Estimates for ideal, clean interfaces

According to ML-predicted r2SCAN+rVV10, Pt(111) on top of Bi2O3(010) (remark: this method failed a lab check: work of separation) has a work of separation of 0.97 J/m².
According to ML-predicted r2SCAN+rVV10, PtCoO2(11-20) on top of Al(111) has a work of separation of 3.33 J/m².
According to ML-predicted r2SCAN+rVV10, ErMg(111) on top of tetragonal GeO2(101) (remark: this method failed a lab check: work of separation) has a work of separation of 4.15 J/m².
According to ML-predicted r2SCAN+rVV10, SrGeTeO6(0001) on top of trigonal GeO2(10-10) has a work of separation of 0.88 J/m².
At the ML-predicted r2SCAN+rVV10 level, Bi2Se3(0001) on top of CuCrO2(1-102) shows a work of separation of 0.45 J/m².
According to ML-predicted r2SCAN+rVV10, CoGe(001) on top of TiH2(101) has a work of separation of 2.88 J/m².
According to ML-predicted r2SCAN+rVV10, Al(110) on top of SrF2(110) (remark: this method failed a lab check: work of separation) has a work of separation of 0.62 J/m².
According to ML-predicted r2SCAN+rVV10, YPt3(111) on top of PtF4(110) (remark: this method failed a lab check: work of separation) has a work of separation of 2.92 J/m².